Estimated by a model fitted to DFT

1. zinc-blende GaSb (space group F-43m), one C atom in an interstitial position paired with the Si_Ga substitutional defect at nearest-neighbour distance: ML-predicted HSE06 (remark: shallow levels aren't counted) energy of the +1/-1 transition above the valence band top 0.37 eV
2. monoclinic HfO2, phosphorus atom occupying a hafnium site next to a cobalt interstitial: estimated HSE06 binding energy of the complex formed via P_Hf(-3) + Co_i(-1) → P_Hf–Co_i(-4) 1.55 eV
3. 3C-SiC, Cu substituting for C adjacent to Ge occupying one Si site: estimated HSE06 (remark: shallow levels aren't counted) +2/+1 level relative to the VBM 0.06 eV
4. 2H-MoS2 (space group P63/mmc), N on S's site next to interstitial vanadium (V, which isn't a vacancy): ML-HSE06 binding energy for N<sub>S</sub><sup>-1</sup> + vanadium<sub>i</sub><sup>+2</sup> ⇌ (N<sub>S</sub>-vanadium<sub>i</sub>)<sup>+1</sup> (energy cost of separating the pair) 1.55 eV
5. cubic BN, nearest-neighbor pair of a Mg atom occupying a B site and substitutional As on the N sublattice: ML-HSE06 energy gain upon As_N(+2) + Mg_B(+1) → As_N–Mg_B(+3) 3.26 eV
6. zinc-blende ZnSe, As on Zn's site next to Cl on Se's site: estimated HSE06 (remark: shallow levels aren't counted) thermodynamic charge transition level (+2/+1) from the valence band 1.11 eV
7. wurtzite GaN (space group P63mc), Si-on-Ga substitution next to Na substituting for Ga: surrogate HSE06 (remark: shallow levels aren't counted) ε(0/-1) − E_V 0.8 eV
8. cuprite Cu2O, Fe_Cu-N_O pair: ML-HSE06 binding energy (positive if they attract) (Fermi level at the valence band's top) 0.52 eV